formula; symmetry; method; result
orthorhombic Bi6Fe5Cr; Cmmm; ML-r²SCAN; ħω_p 3.41 eV
tetragonal Y2Ca3GeAl4; P-4m2; ML-r²SCAN; ħω_p 2.96 eV
monoclinic RhPtSe4; P2/m; ML-r2SCAN+rVV10; ħω_p 3.90 eV
Pd2Au4In; I4/mmm; ML-r2SCAN, from the Fermi surface; ⟨ħω_p⟩ 6.57 eV
hexagonal PtHg2Al3Ti2; P6/mmm; ML-r²SCAN; ħω_p 3.08 eV
triclinic BeTi8B15; P-1; ML-r²SCAN; ħω_p 3.94 eV
Sc2PtTe; Cmcm; ML-r²SCAN; ħω_p 2.83 eV
monoclinic Ni6Ge5; P21/c; ML-r²SCAN; ħω_p 3.26 eV
orthorhombic IrNbSi; Pnma; an ML model of the bands' velocities (r2SCAN, with PBEsol's spin-orbit correction); r2SCAN plasma frequency 1.70 eV
trigonal Ti3ZrS6; P-31c; ML-r²SCAN; ħω_p 2.06 eV
monoclinic Dy3ErNi3B16Pt; Cm; ML-r²SCAN; ħω_p 2.46 eV
tetragonal Zr4GeRu3; P4/mmm; ML-r²SCAN; ħω_p 3.30 eV